Estimates, from a fitted model

For each compound: ML-estimated total thermal conductivity [W/(m K)]; ML-estimated coefficient of thermal expansion [ppm/°C]; ML-estimated formation enthalpy [eV/atom]; ML-estimated volume per atom [Å³/atom]
Ta6Pb6S17: 1.15 11.9 -0.92 22
LiCaGd2N3: 3.14 11.6 -1.35 15.0
SnGe7Ag3: 11.0 15.2 0.05 20
PdSnSe2: 1.92 11.4 -0.45 23
SrCd2F6: 2.07 17.6 -3.01 14.6
Mg2Ge0.77Si0.23: 3.90 14.3 -0.34 22
Cd2Sb6O17: 12.4 6.1 -1.60 11.9
LuMg3Al7: 37.4 17.3 -0.19 19.1
SrGa2P2: 5.9 10.5 -0.82 22
Zn2Bi2Se: 1.96 9.2 -0.26 29
RbTaLa3: 4.74 14.9 0.06 41
Mg9Ge3As4P6: 2.55 9.7 -0.54 22
lanthanum monoxide (LaO): 42.8 11.1 -3.13 17.1
Ba2CuS3 (Immm): 1.09 15.7 -1.72 26
Eu(NiSi2)2: 14.3 11.4 -0.57 15.5
Fe2Se3: 3.04 23.1 -0.35 18.2
tungsten(III) iodide (WI3): 1.59 22.6 -0.21 35
Zn0.73Be0.27Te: 6.7 8.5 -0.55 26
Si0.2W0.8S2: 17.1 8.1 -0.80 18.5
MoSn2: 6.6 12.6 -0.05 20
TlAg9S5 (R-3c): 0.229 20.7 -0.14 20
Pr2Ge2O7: 2.16 8.5 -2.89 13.5
CrAgTe2: 0.64 11.4 -0.32 25
Mg5(SiSb)2: 2.18 15.5 -0.30 23
GeHg3Te4: 0.58 14.3 -0.13 31
AlZn2PSe4S2: 1.39 10.2 -0.74 23
Cu3SnP7: 3.26 9.7 -0.16 17.9
Li5Sb3Sn: 2.23 22.0 -0.52 22
EuAs0.9V0.1O4: 4.56 6.6 -2.55 13.4
ZnO0.93S0.07: 14.2 5.0 -1.77 12.5
ordered Li0.5K0.5I: 0.94 45.3 -1.56 36
SrGa2SiO6: 2.89 7.7 -2.81 12.0